Q: What does ML-r2SCAN+rVV10 give for α-In2Se3 monolayer (octahedral indium down) on a ruthenium(0001) electrode?
A: The unrelaxed work of separation is 2.13 J/m².

Q: What does ML-r2SCAN+rVV10 give for a-La0.54Si0.27Al0.19Ox (remark: a learned potential made the glass)?
A: The density is 4.93 g/cm³.